Machine-learning estimates, not calculations

When migration of the copper interstitial in ZnO (q=+2) is calculated with estimated r2SCAN meta-GGA, the migration barrier is 0.54 eV.
When the beryllium–vacancy pair moving on the germanium sublattice in rutile GeO2 [P42/mnm, tetragonal] (q=-6) is calculated with ML-predicted HSE06 hybrid DFT, the migration barrier is 2.26 eV.
We ran surrogate r2SCAN meta-GGA on migration of the boron interstitial in cuprite Cu2O [Pn-3m, cubic] (q=+3) and found that its migration barrier is 0.86 eV.
When Cu migration by the interstitial mechanism in La2O3 [P-3m1] (hexagonal, charge -1) is calculated with ML-predicted r2SCAN meta-GGA, the migration barrier is 0.74 eV.